Learned estimates of DFT results for possibly hypothetical materials (not simulated directly):

ML-DFT-r2SCAN predicts that ZnSnSbP (Cc, no. 9) (T/K = 300) has a phonon frequency below which 90% of the heat is carried of 78 1/cm. ML-r²SCAN+rVV10 with HSE06 band edges predicts that F-43m BAs(110) on P-3m1 HfSe2(0001) has a conduction band step from HfSe2 to BAs of 1.07 eV. ML-r²SCAN+rVV10 with HSE06 band edges predicts that cubic LaAlO3(110) covered by Ba2HfS4(001), fit 2 has a conduction band step from LaAlO3 to Ba2HfS4 of -1.55 eV. ML-r²SCAN+rVV10 predicts that Ba15Li2Se9O7 (P21/c, no. 14) (T/K = 300) has a lattice thermal conductivity κ_L for 100 nm grains of 0.79 W/(m K).